In contrast, Cs<sub>2</sub>AgBiH<sub>6</sub> has an ML-estimated C12 of 13 GPa. In contrast, terbium trialuminide has an ML-estimated C12 of 51 GPa.